Approximate values from a learned model for real and hypothetical materials.

When amorphous Ga31As10Te59 is calculated with ML-r2SCAN+rVV10 (remark: a learned potential made the glass), the Young's modulus (Y) is 26.6 GPa.

We ran ML-r2SCAN+rVV10 on amorphous S33Se31Si36 (remark: a learned potential made the glass) and found that its Young's modulus (Y) is 14.2 GPa.

When amorphous As29In65Si6 is calculated with ML-r2SCAN+rVV10 (remark: a learned potential made the glass), the Young's modulus (Y) is 45.3 GPa.

We ran ML-r2SCAN+rVV10 on amorphous Al66P24Si10 oxide (remark: a learned potential made the glass) and found that its Young's modulus (Y) is 101 GPa.